Estimated by a model fitted to DFT

tetragonal Sr3Ti2O7(001) covered by hexagonal ZrNi3(10-10); estimated r2SCAN+rVV10 (remark: this method failed a lab check: work of separation); interfacial work of separation: 1.4 J/m2
cubic YSe(100) covered by face-centered cubic Au(111); estimated r2SCAN+rVV10; interfacial work of separation: 2 J/m2
R-3m Sb(0001) on F-43m AlP(111)B; estimated r2SCAN+rVV10 (remark: this method failed a lab check: work of separation); interfacial work of separation: 0.3 J/m2
cubic ScSe(100) covered by fcc Cu(111); estimated r2SCAN+rVV10; interfacial work of separation: 1.5 J/m2
orthorhombic ScGe2(010) covered by cubic PrH2(110); estimated r2SCAN+rVV10; interfacial work of separation: 1.9 J/m2
SnSe(111) (Cmcm) covered by monoclinic CoGe(001); estimated r2SCAN+rVV10 (remark: this method failed a lab check: work of separation); interfacial work of separation: 1.9 J/m2
Cmcm HfSi2(001) on P-6m2 MoP(10-11); estimated r2SCAN+rVV10; interfacial work of separation: 3.3 J/m2
PdSi(011) (MnP type) with a CuZn(110) overlayer; estimated r2SCAN+rVV10 (remark: this method has passed no lab check, and failed one on pairs that react); interfacial work of separation: 2.3 J/m2
tetragonal MoSi2(001) covered by tetragonal TiGa3(112); estimated r2SCAN+rVV10; interfacial work of separation: 2.7 J/m2
Pm-3m ThRh3(100) on I-42d CuInSe2(101); estimated r2SCAN+rVV10 (remark: this method failed a lab check: work of separation); interfacial work of separation: 2.9 J/m2
orthorhombic Sr2Ge(100) covered by hexagonal Mg(10-10); estimated r2SCAN+rVV10 (remark: this method failed a lab check: work of separation); interfacial work of separation: 0.9 J/m2
rhombohedral RbLaS2(10-14) covered by cubic YPd3(100); estimated r2SCAN+rVV10 (remark: this method failed a lab check: work of separation); interfacial work of separation: 1.2 J/m2
cubic YSe(100) covered by hexagonal ZrNi3(10-10); estimated r2SCAN+rVV10; interfacial work of separation: 2.3 J/m2
cubic CoSi(100) covered by face-centered cubic Rh(100); estimated r2SCAN+rVV10; interfacial work of separation: 4.5 J/m2
trigonal BaZnO2(01-12) covered by cubic VN(100); estimated r2SCAN+rVV10 (remark: this method failed a lab check: work of separation); interfacial work of separation: 1.4 J/m2
I4/m Ti5Se4(100) on P6/mmm SrPd5(11-21); estimated r2SCAN+rVV10; interfacial work of separation: 1.9 J/m2
columbite-type CaNb2O6(100) covered by orthorhombic Nb2C(011); estimated r2SCAN+rVV10 (remark: this method failed a lab check: work of separation); interfacial work of separation: 1.4 J/m2
cubic K2PtCl6(111) covered by fcc Cu(111); estimated r2SCAN+rVV10 (remark: this method failed a lab check: work of separation); interfacial work of separation: 0.8 J/m2
Cmcm CaPtO3(010) on Fm-3m HfO2(110); estimated r2SCAN+rVV10; interfacial work of separation: 1.4 J/m2
Pm-3m VRh3(110) on Fm-3m La(110); estimated r2SCAN+rVV10; interfacial work of separation: 4.4 J/m2
orthorhombic V3B4(001) covered by hexagonal Pt2B(0001); estimated r2SCAN+rVV10; interfacial work of separation: 4.5 J/m2
Cu3Au-type VIr3(111) covered by B2 NdHg(111); estimated r2SCAN+rVV10; interfacial work of separation: 3.4 J/m2
Cmcm HfGe2(010) on Fd-3m SrPd2(100); estimated r2SCAN+rVV10; interfacial work of separation: 2.8 J/m2
monoclinic La2Si2O7(011) covered by trigonal MgO2H2(0001); estimated r2SCAN+rVV10; interfacial work of separation: 0.8 J/m2
hexagonal Dy(0001) covered by rhombohedral PdCoO2(0001); estimated r2SCAN+rVV10; interfacial work of separation: 5.9 J/m2
Ibam Ti6Ge5(010) on R-3m Y2C(0001); estimated r2SCAN+rVV10; interfacial work of separation: 2.7 J/m2
rhombohedral PdCoO2(0001) covered by cubic CoGa(110); estimated r2SCAN+rVV10; interfacial work of separation: 4.5 J/m2
cubic MgSe2(110) covered by tetragonal Nb5Te4(100); estimated r2SCAN+rVV10 (remark: this method failed a lab check: work of separation); interfacial work of separation: 0.5 J/m2
R-3m MgB9N(10-11) on I41/a SrWO4(101); estimated r2SCAN+rVV10; interfacial work of separation: 1.2 J/m2
CsCl-type PrMg(110) covered by CsCl-type TiRe(100); estimated r2SCAN+rVV10; interfacial work of separation: 3.5 J/m2
I4/mmm ZrAl3(001) on Fm-3m PaAs(100); estimated r2SCAN+rVV10; interfacial work of separation: 2.3 J/m2
cubic FeNi3(100) covered by orthorhombic CuTe(001); estimated r2SCAN+rVV10; interfacial work of separation: 1.7 J/m2